triclinic BiNa₃S₃ in P-1, No. 2 | ML-r²SCAN | estimated band gap: 2.52 eV
FeIr4Al2B in Amm2 | ML-r²SCAN | estimated band gap: 0.00 eV
orthorhombic Ti₄AlSi₂AsO₁₆ in Pmma, No. 51 | ML-r²SCAN+rVV10 | estimated band gap: 1.88 eV
trigonal Au₅Pt₁₀Ga₆Ba₃ in P3m1, No. 156 | ML-r²SCAN | estimated band gap: 0.00 eV
orthorhombic InPd₂Ge in Pmmn, No. 59 | ML-r²SCAN | estimated band gap: 0.00 eV
Ho2C2Te in I-42d | ML-r²SCAN (remark: 4f levels left out) | estimated band gap: 0.00 eV
tetragonal Zn₂Sc₂Y₂GeAs in P4/nmm, No. 129 | ML-r²SCAN+rVV10 | estimated band gap: 0.00 eV
tetragonal CdCu₂O₄ in I4₁/amd, No. 141 | ML-r²SCAN | estimated band gap: 0.74 eV